Neither calculated nor measured, every value below is a machine-learned model's estimate of what the named method would find. Some random noise has been added.

Checked the surrogate HSE06 defect-pair binding energy (all species neutral, positive for attraction) for the Ba-on-Si substitution paired with the Re-on-Ge substitution at nearest-neighbour distance in SiGe and got 2.0 eV.
The binding energy (drop in energy from two distant neutral defects to one neutral pair) for substitutional Y on the Ge site in the first coordination shell of the Pd-on-Ge substitution in SiGe, according to surrogate HSE06, is about 1.5 eV.
Note on a single C atom replacing Ge and N at a site normally held by Ge on neighbouring sites in germanium: binding energy (neutral pair relative to its separate neutral parts, positive if bound) with surrogate HSE06 is 0.68 eV.
Surrogate HSE06 pair binding energy (energy of the isolated neutral defects minus that of the neutral pair) for Co at an interstitial site as a nearest neighbour of substitutional Au on the Si site in SiGe: about 1.30 eV.
Within surrogate HSE06, the interstitial trapping energy for a single S interstitial held at a vacancy whose nearest neighbours include four B in Si (remark: all defects neutral) comes to 5.1 eV.
